Estimates, from a fitted model

# ML-estimated highest optical phonon frequency [cm⁻¹]; ML-estimated Young's modulus [GPa]; ML-estimated Debye temperature [K]; ML-estimated thermal conductivity [W/(m K)]
AsOPrTa | 480, 145, 283, 4.10
NbGeAs | 300, 214, 423, 7.7
Sr3ZnH6Rh2O10 | 2100, 99, 393, 1.30
CsTmF4 | 460, 50.0, 237, 1.71
cubic CdRh2S4 (Fd-3m, No. 227) | 380, 95, 283, 5.8
Cd2Cs3NO6 | 1200, 34.0, 181, 0.80
tetragonal B2C2Yb (P4/mbm, No. 127) | 1300, 235, 538, 34.8
I9Rb3Sc2 | 220, 17.7, 119, 0.51
H7N4Ta | 3500, 44.2, 343, 2.60
HoCuGe (P63/mmc) | 230, 138, 334, 9.2
Pb0.4Sn0.396Al0.004In0.2Bi | 110, 35.2, 111, 6.6
KF0.85Cl0.15 | 230, 36.5, 304, 3.83
NdCo3Se4 | 260, 87, 258, 1.50
Ni2O6ScV | 810, 187, 547, 4.65
rhombohedral Cr2O12Sr2Tl2Zn (R-3, No. 148) | 920, 70, 289, 1.41
Cr10Ga2Se19Tl2 | 320, 70, 238, 1.37